A fitted model's guesses for materials that may not exist (not first-principles results).

[ML-r²SCAN+rVV10 shifted to the HSE06 gap] triclinic C₁₆H₂₀Cu₂MgN₂O₂₂ (space group P1̄, no. 2): direct absorption edge (α = 1 μm⁻¹) = 3.67 eV
[ML-r²SCAN+rVV10] orthorhombic zirconium(II) chloride (space group Pmn2₁, no. 31): band-gap shift per unit pressure = -20 meV/GPa